Estimated by a model fitted to DFT

| compound | symmetry | system | functional | remark | result |
|---|---|---|---|---|---|
| cubic In₂O₃ | - | substitutional molybdenum impurity at the indium site neighboring a substitutional calcium impurity at the indium site | surrogate hybrid DFT (HSE06) | shallow levels aren't counted | ε(2+/+) − E_v 2.02 eV |
| tetragonal SrTiO₃ | I4/mcm | substitutional silicon impurity at the titanium site neighboring a substitutional silver impurity at the strontium site | ML-estimated hybrid DFT (HSE06) | shallow levels aren't counted | ε(0/−) − E_v 0.67 eV |
| HfZrO4 | Pc | Si on Hf's site next to interstitial K, an ordered alloy | surrogate hybrid DFT (HSE06) | shallow levels aren't counted | ε(+/0) − E_v 4.86 eV |
| alpha-SnO | - | manganese at an interstitial site neighboring a substitutional silicon impurity at the tin site | ML-estimated hybrid DFT (HSE06) | shallow levels aren't counted | ε(3+/2+) − E_v 0.19 eV |